ML-r²SCAN+rVV10 predicts that chromium monoboride (010) deposited on potassium iodide (100) (remark: this method failed a lab check) has a work of separation of 0.63 J/m². ML-r²SCAN+rVV10 gives barium fluoride (110) deposited on Bi2Al4O9(100) (remark: this method failed a lab check) a work of separation of 0.53 J/m². ML-r²SCAN+rVV10 gives titanium monosilicide (210) deposited on praseodymium oxybromide (001) (remark: this method failed a lab check) a work of separation of 0.33 J/m². ML-r²SCAN+rVV10 gives TaIr3(100) deposited on barium disilicate (100) (remark: this method failed a lab check) a work of separation of 0.72 J/m². ML-r²SCAN+rVV10 predicts that Sb2TeSe2(0001) deposited on ruthenium diboride (001), fit 4 (remark: this method failed a lab check) has a work of separation of 1.34 J/m². ML-r²SCAN+rVV10 gives AuZn(110) deposited on Ag2SiS3(001) (remark: this method failed a lab check) a work of separation of 0.88 J/m². ML-r²SCAN+rVV10 gives sodium fluoride (100) deposited on KNdTe2(0001) (remark: this method failed a lab check) a work of separation of 0.20 J/m². ML-r²SCAN+rVV10 gives ditungsten carbide (111) deposited on orthorhombic barium titanate (100) (remark: this method failed a lab check) a work of separation of 2.75 J/m². ML-r²SCAN+rVV10 gives calcium(111) deposited on scandium vanadate (100) (remark: this method failed a lab check) a work of separation of 2.21 J/m². ML-r²SCAN+rVV10 predicts that hexagonal niobium nitride (10-10) deposited on sodium chloride (100) (remark: this method failed a lab check) has a work of separation of 0.30 J/m². ML-r²SCAN+rVV10 gives Fm-3m Au(100) on F-43m GaP(111)B (remark: this method failed a lab check) a work of separation of 1.86 J/m². ML-r²SCAN+rVV10 predicts that palladium(100) deposited on hafnium(0001) (remark: this method failed a lab check) has a work of separation of 5.72 J/m². ML-r²SCAN+rVV10 gives magnesium aluminate (110) deposited on samarium oxysulfide (01-11) (remark: this method failed a lab check) a work of separation of 1.34 J/m². ML-r²SCAN+rVV10 gives iron platinum (101) deposited on CsHgF3(100) (remark: this method failed a lab check) a work of separation of 2.21 J/m². ML-r²SCAN+rVV10 gives ruthenium dioxide (110) deposited on CuPN2(110), fit 3 (remark: this method failed a lab check) a work of separation of 1.61 J/m². ML-r²SCAN+rVV10 predicts that orthorhombic barium titanate (100) deposited on Bi2GeTe4(0001) (remark: this method failed a lab check) has a work of separation of 0.38 J/m².